Surrogate-model predictions

1. InGaZnO4 (IGZO) (space group P2/m), indium vacancy complexed with a vanadium interstitial defect, ordered arrangement of the alloy atoms: estimated HSE06 pair binding energy (energy cost of separating the pair) for (V_In-vanadium_i)^{1+} formed from V_In^{2-} + vanadium_i^{3+} 5.23 eV
2. ordered Hf0.5Zr0.5O2 (space group Pc), germanium replacing hafnium complexed with germanium replacing hafnium (GeHf–GeHf), ordered arrangement of the alloy atoms: surrogate HSE06 pair binding energy (energy cost of separating the pair) for (Ge_Hf-Ge_Hf)^{0} formed from Ge_Hf^{0} + Ge_Hf^{0} 0.37 eV